Neural-network predictions (not first-principles results)

At the ML-DD-RSH-CAM level, a vacant N site in molybdenum dinitride (space group Fd-3m) (remark: further charges may be stable) shows a transition level above valence band (+1/0) of 1.29 eV.
At the ML model of a dielectric-dependent hybrid with spin–orbit coupling level, the β-Ga2O3/β-Ga0.5Al1.5O3 heterojunction on a (001) β-AlIn0.25Ga0.75O3 substrate (remark: this method failed a lab check) shows a hole barrier from the first layer into the second of 0.27 eV.
At the ML-r2SCAN meta-GGA level, a neutral vacant N site in O2Mo(CN)8 (space group I4/mcm) (at the N-rich extreme) shows a formation energy of 1.99 eV.
At the ML-HSE06 with spin–orbit coupling level, In0.5625Ga0.4375As/In0.5Al0.5As on In0.6875Al0.3125As(110) (remark: this method failed a lab check) shows a hole barrier from the first layer into the second of 0.26 eV.
According to ML-HSE06 hybrid DFT, a Ba2H3Br(0001) slab (space group P-3m1) (from the bulk band edges) has an ionization energy of 5.37 eV.
According to ML-r2SCAN+rVV10, amorphous Si92O8 (at.%, mass density 2.107 g cm⁻³) (remark: a learned potential made the glass) has a formation energy of -0.04 eV/atom.
At the ML-HSE06 with spin–orbit coupling level, the Si0.84375Ge0.0625Sn0.09375/Ge0.71875Si0.28125 heterojunction on a (001) Si substrate (remark: this method failed a lab check) shows an electron barrier from the first layer into the second of 0.28 eV.
At the ML-r2SCAN meta-GGA level, Zn4Cd3Se6S (space group P-4m2) (remark: without LO-TO splitting) shows a highest zone-center phonon frequency of 277 cm-1.